Al2N3H3 in Cmc2_1 by ML-DFT-r2SCAN => r2SCAN-calculated ε_inf 3.34